Calculated results with some random noise added

Calculations on Be on Ga's site next to Cl on O's site in beta-Ga2O3 (space group C2/m) with approximate HSE06 hybrid DFT yield a pair binding energy for n-type limit, E_F = E_c (energy cost of separating the pair) of 1.69 eV.

Calculations on diffusion of As-site Se via As vacancies in zincblende aluminium arsenide (q=+2) with approximate r2SCAN meta-GGA (remark: The guest and the vacancy have formal charges of one sign, so they may repel, and be kept together only by the definition) yield a 3D migration barrier of 2.41 eV.

Calculations on H at an interstitial site next to a N substitutional on O in monoclinic zirconium(IV) oxide (space group P2₁/c, #14) with approximate HSE06 hybrid DFT yield a pair binding energy for n-type limit, E_F = E_c (energy cost of separating the pair) of -0.17 eV.

Calculations on Sn at a substitutional site next to Si at a substitutional site in cubic diamond (carbon) with approximate HSE06 hybrid DFT (remark: Si_C–Sn_C(-2) may not be converged) yield a (0/2-) transition level above the valence band of 3.83 eV.

Calculations on a Mg substitutional on Hf next to a Mg substitutional on Hf in HfZrO₄ (hafnium zirconate) (space group Pc, #7) (an ordered alloy) with approximate HSE06 hybrid DFT (remark: Mg_Hf–Mg_Hf(-4) can rearrange into a lower defect; Mg_Hf–Mg_Hf(-4) may not be converged) yield a pair binding energy for Mg_Hf²⁻ + Mg_Hf²⁻ ⇌ (Mg_Hf–Mg_Hf)⁴⁻ (energy cost of separating the pair) of -0.17 eV.

Calculations on O at an interstitial site next to a P substitutional on Ge in zincblende SiGe (an ordered alloy) with approximate HSE06 hybrid DFT yield a pair binding energy for E_F = E_v + E_g/2 (energy cost of separating the pair) of 0.39 eV.

With approximate r2SCAN meta-GGA, we obtain for Au hopping between interstitial positions in rhombohedral yttrium oxide fluoride (q=+1) a ΔE_m for migration in the (0 0 1) plane of 1.93 eV.

With approximate HSE06 hybrid DFT, we obtain for a F substitutional on O next to a C substitutional on O in α-quartz silicon(IV) oxide (remark: C_O–F_O(0) has rearranged away from the named sites; the host may rearrange around F_O(0)) a pair binding energy for neutral pair from neutral constituents (energy cost of separating the pair) of 4.39 eV.

With approximate HSE06 hybrid DFT, we obtain for Ni at an interstitial site next to Se at a substitutional site in diamond cubic elemental silicon a (2+/1+) double donor level below the conduction band of 1.14 eV.

With approximate HSE06 hybrid DFT, we obtain for a vacancy of Si next to a vacancy of Si in 4H-SiC (space group P63mc) (remark: v_Si–v_Si(-2) can rearrange into a lower defect; v_Si–v_Si(-3) can rearrange into a lower defect; the host may rearrange around v_Si–v_Si(-3)) a (2-/3-) triple acceptor level below the conduction band of 0.85 eV.

Calculations on Ar hopping between interstitial positions in α-quartz germanium(IV) oxide (q=0) with approximate r2SCAN meta-GGA yield a migration energy barrier along the [0 0 1] direction of 0.04 eV.

With approximate HSE06 hybrid DFT, we obtain for C on O's site next to C on O's site in α-Al2O3 (space group R-3c) (remark: C_O–C_O(-4) may not be converged; a level of C_O–C_O may be missing) a pair binding energy for C_O²⁻ + C_O²⁻ ⇌ (C_O–C_O)⁴⁻ (energy cost of separating the pair) of -0.24 eV.

With approximate HSE06 hybrid DFT, we obtain for a Si substitutional on As next to a Be substitutional on Ga in zincblende gallium monoarsenide (space group F4̄3m, #216) a pair binding energy for neutral pair from neutral constituents (energy cost of separating the pair) of -0.63 eV.

Calculations on Ar migration by the interstitial mechanism in Si3N4 (space group P63/m) (β-phase, charge 0) with approximate r2SCAN meta-GGA yield a migration energy barrier along the [0 0 1] direction of 0.37 eV.

Calculations on Be on B's site next to Be on B's site in h-BN (space group P63/mmc) with approximate HSE06 hybrid DFT yield a pair binding energy for Be_B⁰ + Be_B⁰ + h⁺ ⇌ (Be_B–Be_B)¹⁺ (energy cost of separating the pair) of 0.96 eV.

Calculations on a vacancy on the Y sublattice next to a Ca substitutional on Y in cubic yttrium sesquioxide with approximate HSE06 hybrid DFT (remark: the host may rearrange around Ca_Y–v_Y(0); the host may rearrange around v_Y(+1)) yield a pair binding energy for Ca_Y¹⁻ + V_Y¹⁺ ⇌ (Ca_Y–V_Y)⁰ (energy cost of separating the pair) of 0.66 eV.